Calculated results with some random noise added

wurtzite aluminum nitride, complex formed by substitutional O on the N site and substitutional Si on the Al site (ON–SiAl) by approximate HSE => (2+/0) thermodynamic transition level above the valence band edge 4.18 eV
silicon-I, substitutional Pt impurity (PtSi) by approximate HSE => (+/0) thermodynamic transition level above the valence band edge 0.68 eV
rhombohedral perovskite lanthanum aluminum oxide, complex formed by substitutional N on the O site and a vacant La site (NO–VLa) by approximate HSE => (2+/+) thermodynamic transition level above the valence band edge 1.4 eV
cubic gallium(III) arsenide, complex formed by substitutional Mg on the Ga site and a vacant As site (MgGa–VAs) by approximate HSE => (-/2-) thermodynamic transition level above the valence band edge 1.36 eV
monoclinic ordered Hf0.5Zr0.5O2 in Pc, complex formed by substitutional Mg on the Hf site and a vacant O site (MgHf–VO), chemically ordered alloy by approximate HSE => acceptor ionization energy (0/-) 4.33 eV
alpha-gallium(III) nitride, complex formed by substitutional O on the N site and H in an interstitial position (O_{N}–H_{i}) by approximate HSE => (2+/0) thermodynamic transition level above the valence band edge 1.83 eV
A-lanthanum(III) oxide, complex formed by substitutional Al on the La site and a vacant La site (AlLa–VLa) by approximate HSE (remark: the host may rearrange around Al_La–v_La(0); the host may rearrange around Al_La–v_La(-1); Al_La–v_La can rearrange into a lower defect) => acceptor ionization energy (0/-) 1.32 eV
cubic magnesia (MgO) in Fm-3m, complex formed by substitutional Ga on the Mg site and substitutional Ti on the Mg site (GaMg–TiMg) by approximate HSE => (3+/2+) thermodynamic transition level above the valence band edge 2.71 eV
alpha-aluminium oxide in R-3c, complex formed by substitutional Ga on the Al site and a vacant O site (GaAl–VO) by approximate HSE => acceptor ionization energy (0/-) 6.82 eV
monoclinic zirconium oxide in P21/c, complex formed by substitutional Ca on the Zr site and substitutional Sc on the Zr site (CaZr–ScZr) by approximate HSE (remark: the host may rearrange around Ca_Zr–Sc_Zr(0); the host may rearrange around Ca_Zr–Sc_Zr(-1)) => acceptor ionization energy (0/-) 1.01 eV
4H-silicon carbide in P63mc, complex formed by substitutional B on the Si site and substitutional B on the Si site (BSi–BSi) by approximate HSE => (-/2-) thermodynamic transition level above the valence band edge 0.88 eV
α-quartz silicon dioxide in P3221, complex formed by substitutional Mg on the Si site and substitutional Sn on the Si site (MgSi–SnSi) by approximate HSE (remark: the host may rearrange around Mg_Si–Sn_Si(0)) => acceptor ionization energy (0/-) 3.82 eV
diamond-cubic Ge in Fd-3m, Bi on Ge's site next to Bi on Ge's site by approximate HSE => (2+/0) thermodynamic transition level above the valence band edge 0.7 eV
cubic Sc2O3 in Ia-3, Mg on Sc's site next to a vacancy of Sc by approximate HSE => acceptor ionization energy (0/-) 1.36 eV
zinc-blende ZnS in F-43m, Ag on Zn's site next to Al on Zn's site by approximate HSE => (+/0) thermodynamic transition level above the valence band edge 0.17 eV
monoclinic hafnium dioxide in P21/c, complex formed by substitutional Lu on the Hf site and substitutional Si on the Hf site (LuHf–SiHf) by approximate HSE (remark: the host may rearrange around Lu_Hf–Si_Hf(+1)) => (+/0) thermodynamic transition level above the valence band edge 0.31 eV
ceria (CeO2) in Fm-3m, Sc on Ce's site next to a vacancy of O by approximate HSE => (2+/+) thermodynamic transition level above the valence band edge 0.29 eV
2H-tungsten diselenide in P63/mmc, complex formed by substitutional N on the Se site and substitutional O on the Se site (NSe–OSe) by approximate HSE (remark: N_Se–O_Se(+1) has its parts in two layers; at or just beyond a band edge in HSE06) => (+/0) thermodynamic transition level above the valence band edge -0.37 eV
monoclinic gallia, complex formed by substitutional Cl on the O site and substitutional Hf on the Ga site (ClO–HfGa) by approximate HSE (remark: the host may rearrange around Cl_O–Hf_Ga(0); at or just beyond a band edge in HSE06) => (2+/0) thermodynamic transition level above the valence band edge 4.6 eV
α-stannous oxide in P4/nmm, complex formed by substitutional F on the O site and substitutional Y on the Sn site (FO–YSn) by approximate HSE (remark: F_O–Y_Sn(+2) has rearranged away from the named sites; F_O–Y_Sn(0) has rearranged away from the named sites) => (2+/0) thermodynamic transition level above the valence band edge 0.69 eV
CuAu-I ordered In0.5Ga0.5As, complex formed by substitutional C on the As site and substitutional Zn on the Ga site (CAs–ZnGa), chemically ordered alloy by approximate HSE (remark: at or just beyond a band edge in HSE06) => (-/2-) thermodynamic transition level above the valence band edge -0.36 eV
2H-WS2 in P63/mmc, O on S's site next to Re on W's site by approximate HSE (remark: at or just beyond a band edge in HSE06) => acceptor ionization energy (0/-) 1.19 eV
quartz-type germanium oxide, vacant O site (VO) by approximate HSE => (2+/0) thermodynamic transition level above the valence band edge 2.22 eV
cubic boron nitride, complex formed by a vacant B site and H in an interstitial position (Va_{B}–H_{i}) by approximate HSE => (-/2-) thermodynamic transition level above the valence band edge 2.08 eV